Machine-learning estimates (not calculations):

With ML-r2SCAN+rVV10, we obtain for a LaRh₂ (111)/ZnSb₂O₆ (100) junction (remark: this method failed a lab check) a work of separation per unit area of 3.5 J m-2. With ML-r2SCAN+rVV10, we obtain for a Si (111)/TlBiS₂ (0001) junction (remark: this method failed a lab check) a work of separation per unit area of 0.8 J m-2. Calculations on a MoC (101̄0)/Ag₂BaS₂ (101̄1) junction with ML-r2SCAN+rVV10 (remark: this method failed a lab check) yield a work of separation per unit area of 1.0 J m-2. Calculations on Fm-3m SrS(100) on Fm-3m SnTe(100) with ML-r2SCAN+rVV10 (remark: this method failed a lab check) yield a work of separation per unit area of 0.5 J m-2. Calculations on a PrOI (001)/CdZnTe₂ (100) [zincblende (110)] junction with ML-r2SCAN+rVV10 (remark: this method failed a lab check) yield a work of separation per unit area of 0.2 J m-2. Calculations on a TbMg (100)/CaGe₂O₅ (101̄) junction with ML-r2SCAN+rVV10 (remark: this method failed a lab check) yield a work of separation per unit area of 4.9 J m-2. With ML-r2SCAN+rVV10, we obtain for a Pd₃Sn (111)/PdSe (100) junction (remark: this method failed a lab check) a work of separation per unit area of 1.8 J m-2. With ML-r2SCAN+rVV10, we obtain for P63/mmc Be(0001) on Fm-3m BaO(100) (remark: this method failed a lab check) a work of separation per unit area of 0.8 J m-2. With ML-r2SCAN+rVV10, we obtain for a TiSe₂ (0001)/VFeSb (100) junction (remark: this method failed a lab check) a work of separation per unit area of 1.4 J m-2. Calculations on a WSe₂ (0001)/Ti₃InN (100) junction with ML-r2SCAN+rVV10 (remark: this method failed a lab check) yield a work of separation per unit area of 1.1 J m-2. Calculations on a LaGa₂ (0001)/BaCu₂Se₂ (001) junction with ML-r2SCAN+rVV10 (remark: this method failed a lab check) yield a work of separation per unit area of 2.4 J m-2. With ML-r2SCAN+rVV10, we obtain for a Mo₂B (211)/CrN (100) junction (remark: this method failed a lab check) a work of separation per unit area of 3.1 J m-2. Calculations on a Ti₃SiC₂ (0001)/Ta₃N₅ (001) junction with ML-r2SCAN+rVV10 (remark: this method failed a lab check) yield a work of separation per unit area of 4.2 J m-2. Calculations on a Pd (100)/HfN (100) junction with ML-r2SCAN+rVV10 (remark: this method failed a lab check) yield a work of separation per unit area of 3.9 J m-2. Calculations on a PrCd (100)/TaS₃ (102̄) junction with ML-r2SCAN+rVV10 (remark: this method failed a lab check) yield a work of separation per unit area of 3.1 J m-2. Calculations on an YCu₅ (101̄0)/GeSb₂Te₄ (0001) junction with ML-r2SCAN+rVV10 (remark: this method failed a lab check) yield a work of separation per unit area of 1.7 J m-2. With ML-r2SCAN+rVV10, we obtain for an YH₂ (111)/CuGaS₂ (110) junction (remark: this method failed a lab check) a work of separation per unit area of 1.4 J m-2. With ML-r2SCAN+rVV10, we obtain for a Cu₃PSe₄ (010)/Sb₂Te₃ (0001) junction (remark: this method failed a lab check) a work of separation per unit area of 0.3 J m-2. With ML-r2SCAN+rVV10, we obtain for an Al (110)/β-MoTe₂ (001) junction (remark: this method failed a lab check) a work of separation per unit area of 0.6 J m-2. Calculations on Cmcm ZrSi2(021) on R3m MoS2(0001) with ML-r2SCAN+rVV10 (remark: this method failed a lab check) yield a work of separation per unit area of 0.4 J m-2. With ML-r2SCAN+rVV10, we obtain for Fm-3m TiN(100) on C2/m Sc2Si2O7(110) (remark: this method failed a lab check) a work of separation per unit area of 1.0 J m-2. With ML-r2SCAN+rVV10, we obtain for a SrZnO₂ (001)/Ca₂Nb₂O₇ (110) junction (remark: this method failed a lab check) a work of separation per unit area of 1.2 J m-2. Calculations on a Mg (0001)/MgB₉N (0001) junction with ML-r2SCAN+rVV10 (remark: this method failed a lab check) yield a work of separation per unit area of 2.2 J m-2. Calculations on a NiGe (001)/Cu₃TaSe₄ (110) junction with ML-r2SCAN+rVV10 (remark: this method failed a lab check) yield a work of separation per unit area of 1.0 J m-2.